Rough figures, taken from calculations and perturbed at random.

The approximate r2SCAN (VASP, relaxed, k points: 4) data give the change in electron Schottky barrier height for Ga for Si in plane 2 (site 2, with 2 Ge and 2 Si as neighbours) at a contact of amorphous Ti0.50(Si,Ge)0.50 on Si0.5Ge0.5, sample 3 as 0.1 eV.
Approximate r2SCAN+rVV10 with HSE06 band edges predicts the Schottky barrier to the conduction band for Ta(110)/Sr-terminated SrHfO3(010) to be about 1.24 eV.
The approximate DFT (r2SCAN) value of the work of separation W_sep without relaxation for SrTi/amorphous ZrO2 (remark: a learned potential made the glass) is about 3.33 J/m2.
In the approximate hybrid DFT (HSE06) description of the Al_Si-As_Si associate in alpha-quartz silica, the metastable transition level ε(0/-1) measured down from the CBM is 1.53 eV.
What does approximate DFT (r2SCAN) give for the max. ETS over solute jumps of vacancy-assisted diffusion of substitutional Y on Sc sites in bixbyite scandia (Ia-3, q=-3)? 2.31 eV.
If you need the metastable transition level ε(-2/-3) measured down from the CBM for F on O's site next to interstitial H in wurtzite BeO (P63mc), approximate hybrid DFT (HSE06) gives 0.20 eV.
Modelling vacancy-assisted diffusion of substitutional Nb on Ta sites in rock-salt tantalum carbide (Fm-3m) with approximate DFT (r2SCAN), one finds that the max. ETS over solute jumps is about 4.75 eV.
We report the approximate DFT (r2SCAN) work of separation W_sep without relaxation for Ba3Ni/amorphous ZrO2 (remark: a learned potential made the glass) as about 2.41 J/m2.
Within approximate r2SCAN+rVV10 with HSE06 band edges, the conduction band lineup (ZrSe2 measured from Mo0.75W0.25S2) for ZrSe2 on Mo0.75W0.25S2 comes to -0.87 eV.
With the approximate DFT (r2SCAN) functional, the transition level ε(+4/+2) measured from the VBM for the Cl_O-H_i associate in monoclinic zirconium dioxide works out to -0.10 eV.
For reference, the approximate DFT (r2SCAN) metastable transition level ε(-1/-2) measured from the VBM for the Zr_Sc-Va_Sc associate in bixbyite scandia is about 1.3 eV.
Result for the Nb_Zr-Y_Zr associate in monoclinic zirconium dioxide, approximate hybrid DFT (HSE06) level, transition level ε(-1/-2) measured from the VBM: 4.35 eV.
Entry for silicon contacted by amorphous Ni0.50Si0.50 (sample 3) with Sb in place of Si at site 1 of plane 1 (4 neighboring Si atoms): approximate r2SCAN (Ansatz, on VASP's structure, spin orbit: False) change in electron Schottky barrier height = about -0.26 eV.
